Surrogate-model predictions

Within surrogate r2SCAN+rVV10, Pnma NiSi(001) on Fm-3m NiSi2(111) is found to have a work per unit area to separate the interface into two free surfaces of 2.6 J m-2. Within surrogate r2SCAN+rVV10, titanium disilicide (111) (Fddd) on top of YGe$_{3}$(010) (Cmcm) is found to have a work per unit area to separate the interface into two free surfaces of 2.3 J m-2. carbon(0001) (P6$_{3}$/mmc) on top of PdCoO$_{2}$(01$\bar{1}$2) (R$\bar{3}$m) was studied in surrogate r2SCAN+rVV10, where its work per unit area to separate the interface into two free surfaces equals 0.4 J m-2.